At the ML-r²SCAN level, Y3Al4Bi4 [#71] shows a dip position in the reflection spectrum of 510 nm. At the ML-r²SCAN level, LaTaNb4 [#2] shows an Im ε_inter at ħω = 1.25 eV of 41. At the ML-r2SCAN+rVV10 level, Ta9N [#129] shows a magnetic moment per atom of 0.00 μ_B/atom. At the ML-r²SCAN level, SrCaZrV4O14 [#143] (evaluated at temperature T = 300 K) shows a lattice thermal conductivity at a grain size of 100 nm of 1.3 W/(m·K). According to ML-r²SCAN, Sr2Ag2CrO6 [#12] has a modulus of hydrostatic compression of 66 GPa. At the ML-r²SCAN level, the neutral Vac_{O} defect in Sr2CaNbO6 [#166] (O-rich chemical potentials) shows a formation energy of the unrelaxed defect of 1.6 eV. According to ML-r2SCAN+rVV10, Ba2IrAl [#160] has an Im ε_inter at ħω = 1.5 eV of 13. At the ML-r²SCAN level, V8Zn3NiPt13 [#183] shows a ΔE_f with SOC of -0.6 eV atom⁻¹. According to ML-r²SCAN, ordered Ni3In0.25Ga0.75 [#123] has a saturation magnetization of 0.24 T. At the ML-r2SCAN+rVV10 level, AmOF [P4/nmm] (at 300 K) shows a phonon thermal conductivity (κ_ph) of 6 W/(m·K). According to ML-r2SCAN+U, Ni5P6TeO24 [R3] has a tensile modulus of 140 GPa. According to ML-r2SCANh, Cs6TlAgTe5 [P-3] has a crystallographic density D_x of 4.7 g/cc.